Output of a DFT surrogate for known or invented materials (not simulated directly):

With ML-r²SCAN+rVV10, we obtain for a (001)-oriented Na2Al2P2O12S surface in Cc an E_vac − E_VBM of 7.17 eV.